Predictions of a model fitted to DFT for real and hypothetical materials.

## YScBe2Al2 [R3m]
ML-PBEsol results
electron-phonon resistivity at 300 K: 23.1 μΩ cm

## CaNi2Ge2 [I4/mmm, No. 139], pair of Ge_Ni and Ni_Ge antisite defects, charge: 0
ML-r2SCAN results
antisite pair formation energy (nearby sites): 1.76 eV

## Ca3Mg2O5 [R-3m, No. 166]
ML-HSE06 results
estimated band gap: 5.76 eV

## (10-12)-oriented ordered Rb0.5Na0.5DyO2 surface [P6_3/mmc, No. 194], from the bulk band edges
ML-r2SCAN results
remark: 4f levels left out
ionisation energy: 4.30 eV

## Ag(111)–1L-ZrSe3 interface
ML-r2SCAN+rVV10 results
work per unit area to rigidly separate the interface: 1.15 J m⁻²

## Zn9Mo6C8N4 [I-4m2]
ML-PBEsol results
E_form: -0.10 eV per atom

## CuInS2(110) with an IrF3(10-14) overlayer
ML-r2SCAN+rVV10 with HSE06 band edges results
VBO (IrF3 − CuInS2): -0.05 eV

## Co(0001) on NiSi2(111) (fluorite structure)
ML-r2SCAN+rVV10 results
remark: this method failed a lab check
reversible work per unit area to separate the interface into two free surfaces: 3.46 J m⁻²

## Y3Pt2 [R-3, No. 148]
ML-PBEsol results
electron-phonon resistivity at 300 K: 220 μΩ cm

## Ti5AgSb3 [P6_3/mcm, No. 193]
ML-HSE06 results
estimated band gap: 0.00 eV

## Zr3Ru [Pm-3n, No. 223]
ML-r2SCAN results
electron-phonon resistivity at 300 K: 90 μΩ cm

## Cd3Al14O24 [Cm, No. 8], indium incorporated on the cadmium sublattice (In(Cd))
ML-r2SCAN with HSE06 band edges results
remark: further charges may be stable
transition level ε(0/-) measured from the VBM: 4.63 eV

## Np4TaCuGeS5 [Cm, No. 8]
ML-r2SCAN+rVV10 results
E_form: -1.47 eV per atom

## Lu3RuO7 [C2, No. 5], T/K = 300
ML-r2SCAN results
lattice thermal conductivity κl in the absence of isotopic disorder: 3.21 W/m-K

## K2Ag2CdAs2 [R-3m, No. 166]
ML-r2SCAN+rVV10 results
CBM effective mass: 0.232 m₀

## bilayer MnTe3
ML-r2SCAN+rVV10 results
remark: this method failed a lab check
energy per unit area required to separate the layers: 0.439 J m⁻²

## interface between Na and α-Ga2O3(0001)
ML-r2SCAN results
interfacial energy γ: -2.25 J m⁻²

## InxGa1−xAs (x = 0.375)/In0.625Ga0.375As0.4375P0.5625, coherently strained to (001)-oriented GaAs
ML-HSE06 with spin–orbit coupling results
remark: this method failed a lab check
VBO (In0.375Ga0.625As − In0.625Ga0.375As0.4375P0.5625): 0.25 eV

## Rb2Se [P-62m, No. 189]
ML-r2SCAN+rVV10 results
bulk elastic modulus: 17.1 GPa

## Tl2Pb2Se3 [C2/m], neutral Se vacancy, Se-rich
ML-r2SCAN+rVV10 results
energy of formation: 2.16 eV

## Al2SiS [I-42d]
ML-r2SCAN results
bulk elastic modulus: 71 GPa

## monolayer antimonene on Ni(100)
ML-r2SCAN+rVV10 with HSE06 band edges results
remark: this method failed a lab check
electron injection barrier: 0.94 eV

## BeB2Se4 [I-4], B on Be's site, in the growth that favours it most
ML-r2SCAN+rVV10 with HSE06 band edges results
remark: further charges may be stable
defect formation energy E^f for a mid-gap Fermi level: 1.14 eV

## SrHoLuPdO5 [P4/mbm, No. 127]
ML-r2SCAN results
bulk elastic modulus: 147 GPa